Surrogate-model predictions for materials that may not exist (not first-principles results):

SrRhGe in I41md
functional: ML-r²SCAN
Drude plasma energy ħΩ_p: 3.35 eV

lead selenide (100) (Fm-3m) deposited on calcium sulfide (100) (Fm-3m)
functional: ML-r²SCAN+rVV10 with HSE06 band edges
Ev(PbSe) - Ev(CaS): 1.57 eV

AgY3S5 in C2/m, (010) slab, from the bulk band edges
functional: ML-r²SCAN
ionization energy: 5.19 eV

nickel monoaluminide/6H-SiC(0001) stack
functional: ML-r²SCAN with HSE06 band edges
remark: this method failed a lab check
ΦBn: 1.05 eV